Surrogate-model predictions

With ML-predicted hybrid DFT (HSE06), we obtain for Mo(i) diffusion in calcium fluoride (Fm-3m) (fluorite-type, q=+4) a migration barrier of 2.51 eV. With ML-estimated hybrid DFT (HSE06), we obtain for the N(i)–Ga(Si) complex in 4H-silicon carbide (remark: shallow levels aren't counted) a (0/-) CTL above the VBM of 1.75 eV. Calculations on B(i) diffusion in yttrium oxide (Ia-3) (bixbyite, q=+1) with ML-hybrid DFT (HSE06) yield a migration barrier of 1.48 eV. Calculations on the Pd(Si)–Ge(Si) complex in silicon-I with surrogate hybrid DFT (HSE06) yield a pairing energy (energy cost of separating the pair) for (Ge(Si)–Pd(Si))^- from Ge(Si)^0 + Pd(Si)^- of 0.01 eV. With ML-predicted DFT (r2SCAN), we obtain for W(i) diffusion in hafnium silicate (I4_1/amd) (zircon-type, q=+1) a migration barrier of 1.06 eV. Calculations on the N(P)–As(P) complex in ZB indium phosphide with ML-predicted hybrid DFT (HSE06) yield a pairing energy (energy cost of separating the pair) for n-type limit, EF = Ec of 0.05 eV. With estimated hybrid DFT (HSE06), we obtain for a vacancy of Ga next to a vacancy of Ga in wurtzite GaN (P63mc) (remark: shallow levels aren't counted) a (3-/4-) CTL above the VBM of 2.67 eV. With estimated DFT (r2SCAN), we obtain for Al migration by the interstitial mechanism in ZrO2 (P21/c) (monoclinic, charge -1) a migration barrier of 2.2 eV. With estimated hybrid DFT (HSE06), we obtain for the P(O)–Ba(Hf) complex in monoclinic hafnium oxide (P2_1/c) a pairing energy (energy cost of separating the pair) for (Ba(Hf)–P(O))^+ from Ba(Hf)^2- + P(O)^3+ of 2.91 eV. Calculations on the Na(Al)–C(Al) complex in α-alumina (R-3c) with ML-estimated hybrid DFT (HSE06) yield a pairing energy (energy cost of separating the pair) for (C(Al)–Na(Al))^7- from C(Al)^3- + Na(Al)^2- + 2 e⁻ of -0.74 eV. With ML-estimated hybrid DFT (HSE06), we obtain for the Na(i)–K(Mg) complex in periclase (magnesium oxide) a pairing energy (energy cost of separating the pair) for (K(Mg)–Na(i))^+ from K(Mg)^0 + Na(i)^+ of 0.2 eV. With surrogate hybrid DFT (HSE06), we obtain for the Se(O)–Ca(Si) complex in alpha-quartz silica (P3_221) a pairing energy (energy cost of separating the pair) for EF = Ev + Eg/2 of 1.52 eV. Calculations on the Cr(i)–Sc(Ti) complex in anatase titanium dioxide with estimated hybrid DFT (HSE06) (remark: shallow levels aren't counted) yield a (5+/3+) CTL above the VBM of 1.25 eV. Calculations on the V(S)–P(W) complex in 2H-tungsten disulfide (P6_3/mmc) with surrogate hybrid DFT (HSE06) yield a pairing energy (energy cost of separating the pair) for (P(W)–V(S))^0 from P(W)^0 + V(S)^0 of 0.39 eV. With ML-estimated hybrid DFT (HSE06), we obtain for the Sn(B)–In(B) complex in h-boron nitride a pairing energy (energy cost of separating the pair) for neutral defects of 0.19 eV. With estimated hybrid DFT (HSE06), we obtain for the W(La)–Si(O) complex in rhombohedral perovskite lanthanum aluminate (remark: shallow levels aren't counted) a (2+/+) CTL above the VBM of 2.82 eV. With ML-hybrid DFT (HSE06), we obtain for interstitial Mn next to interstitial O in InGaZnO4 (P2/m) (an ordered alloy) (remark: shallow levels aren't counted) a (+/0) CTL above the VBM of 2.25 eV. With surrogate hybrid DFT (HSE06), we obtain for a defect pair of an interstitial vanadium atom and sulfur substituting for phosphorus in cubic gallium phosphide (remark: shallow levels aren't counted) a (+/0) CTL above the VBM of 1.96 eV. With ML-predicted hybrid DFT (HSE06), we obtain for the V(As)–Se(As) complex in cubic gallium arsenide (remark: shallow levels aren't counted) a (2+/0) CTL above the VBM of 0.48 eV. With ML-hybrid DFT (HSE06), we obtain for the Zr(Al)–C(Al) complex in wurtzite aluminum nitride (remark: shallow levels aren't counted) a (+/0) CTL above the VBM of 3.28 eV. Calculations on diffusion of the Zr(B)-V(B) complex in boron arsenide (F-43m) (zinc-blende, q=0) with ML-DFT (r2SCAN) yield a migration barrier of 4.09 eV. With ML-hybrid DFT (HSE06), we obtain for Pd(i) diffusion in gallium oxide (C2/m) (β-phase, q=+4) a migration barrier of 1.42 eV. With ML-estimated hybrid DFT (HSE06), we obtain for the Na(i)–P(Zn) complex in B4 zinc oxide a pairing energy (energy cost of separating the pair) for (P(Zn)–Na(i))^2+ from P(Zn)^+ + Na(i)^+ of -0.33 eV. With estimated DFT (r2SCAN), we obtain for diffusion of the Li(In)-V(In) complex in indium oxide (Ia-3) (bixbyite, q=-5) a migration barrier of 1.6 eV.